Estimates, from a fitted model

# ML-estimated Young's modulus [GPa]; ML-estimated modulus of rigidity [GPa]; ML-estimated characteristic Debye temperature [K]; ML-estimated formation enthalpy [eV/atom]
VTmS4: 60 23 260 -1.40
Nb3Zr2O2N3: 345 140 500 -1.96
Al3Rh2: 214 80 470 -0.93
MnAlAg (F-43m): 113 43 310 -0.10
Ba0.4La0.6B6: 337 150 800 -0.48
YbSi2: 127 50 360 -0.55
NiDy4S: 77 29 220 -0.88
K5LaMo4O16: 43.6 17 280 -2.37
Cu3Ta (Pmmn): 177 64 320 0.01
La0.7Sm0.3Al1.05Ge0.96: 126 52 380 -0.73
TiB12: 460 200 1100 -0.23
Cu2AlRb2P3O12: 68 26 360 -2.36
AlKSi2C: 128 53 530 -0.14
Ti2.85Zr0.15Al1.1C1.8: 285 120 720 -0.82
Y2SrIn2O7: 174 68 450 -2.97
LaGe2Rh: 109 40 280 -0.88
ZnEr2Ge2: 143 59 320 -0.77
AlMn2: 244 100 580 -0.20
AsP4: 57 23 290 -0.04
Si0.84Ge0.16: 147 61 550 -0.06
MoPt2Si4 (Immm): 222 80 370 -0.51
Sc57Ru2.6Co10.4: 78 29 310 -0.24
Mg13Nd2Si4Ge4: 110 48 450 -0.43
Sr0.42Ni4Sn1.23Sb10.77: 110 43 260 -0.23
InTi2S: 140 55 350 -0.93
SrBr2O6: 41.7 16 260 -0.82
ZnMg2Se: 68 27 310 -0.68
B6Mn23: 273 110 540 -0.21
Sc0.8Zr0.2B2: 454 200 980 -1.03
Sc0.37Yb1.63Si2O7: 192 68 510 -3.50
Nb2Y: 63 24 200 0.00
Nb0.28V0.72: 105 40 330 -0.07